Rough figures, taken from calculations and perturbed at random

## monoclinic ZrO2 [P21/c], vacant O site
approximate HSE06 results
remark: at or just beyond a band edge in HSE06
-1/-2 thermodynamic level (from VBM): 5.18 eV

## wurtzite GaN, complex of substitutional iron on the gallium sublattice and the nitrogen vacancy
approximate HSE06 results
transition level above valence band (0/-1): 2.32 eV

## monoclinic HfO2, La_Hf-V_O pair
approximate HSE06 results
transition level above valence band (0/-1): 4.24 eV

## silicon, Se occupying one Si site and the Pt_Si substitutional defect side by side
approximate HSE06 results
transition level above valence band (+1/0): 1.24 eV

## wurtzite AlN [P63mc], substitutional Ca on the Al site adjacent to Zn at a site normally held by Al
approximate HSE06 results
0/-1 level, VBM-referenced: 0.9 eV

## orthorhombic Si2N2O, 1NN complex of N at a site normally held by O with N on the O sublattice
approximate HSE06 results
+2/+1 level relative to the VBM: 0.42 eV

## B1 MgO, Li substituting for Mg and Ti occupying one Mg site on neighbouring sites
approximate HSE06 results
E(+1/0) − E_VBM: 3.27 eV

## Cu2O [Pn-3m], N on O's site next to a vacancy of O
approximate HSE06 results
0/-1 level relative to the VBM: 0.46 eV